Estimates only: a machine-learned model predicted what each named method would give, and no value below is a calculation or measurement. Some random noise has been added.

Entry for a substitutional S impurity at the Si site paired with an interstitial Sc atom in zinc-blende SiGe (ordered alloy structure): ML-predicted hybrid DFT (HSE06) association energy (neutral defects, > 0 is attractive) = 1.6 eV.
The binding energy E_b (neutral defects, > 0 is attractive) that ML-predicted hybrid DFT (HSE06) assigns to Mn on Hf's site next to interstitial Fe in HfO2 (Pca21) is 6.2 eV.
In this work, the binding energy (positive if they attract) (between neutral defects) for a defect pair of Sb at the Sr position and Cd at the Sr position in tetragonal TiSrO3 (I4/mcm, #140) at the ML-predicted hybrid DFT (HSE06) level is 1.2 eV.
The short answer is that the ML-predicted hybrid DFT (HSE06) pairing energy (isolated defects minus complex) for neutral pair from neutral constituents for the N_i–N_i complex in diamond cubic elemental silicon is 1.42 eV.
Method: ML-predicted hybrid DFT (HSE06); property: pairing energy (neutral pair from neutral constituents, energy released on pairing); structure: a selenium–titanium defect pair (Se_C–Ti_Si) in 3C-silicon carbide (F-43m); value: about 0.8 eV.
Modelling an overlayer of Ni(111) on BaF2(111) with boron at an areal density of 10.6 nm^-2 at the buried interface (remark: not checked against measurements) with ML-predicted DFT (r2SCAN), one finds that the relaxed interfacial work of separation is 0.27 J m⁻².
Our ML-predicted DFT (r2SCAN) estimate of the relaxed work of separation for an interface holding aluminum at 0.81 monolayer coverage between Pt(111) and Ta3N5(110) (remark: not checked against measurements) is 1.9 J m⁻².
In ML-predicted hybrid DFT (HSE06), the association energy (neutral pair from neutral constituents, energy cost of separating the pair) associated with ruthenium at a substitutional site neighboring the silver interstitial in diamond cubic elemental silicon is about 2.0 eV.
In the case of the Ga_Si substitutional defect at the buried interface of ZrSi-covered Si(110) (remark: an idealized interface), the segregation energy (dopant energy at the best interface site minus that inside the semiconductor) from ML-predicted DFT (r2SCAN) is -0.72 eV.
The ML-predicted hybrid DFT (HSE06) result for the binding energy of the complex (energy released on pairing) for neutral defects of interstitial C next to interstitial vanadium in HfSiO4 (I41/amd) is 4.1 eV.
For the relaxed film-substrate work of separation for CuAu(101) bonded to Ti-terminated TiB2(0001) with an amount of manganese equivalent to 0.56 ML in between (remark: this method has passed no lab check, and failed one on pairs that react), the ML-predicted r²SCAN+rVV10 value is about 3.6 J m⁻².
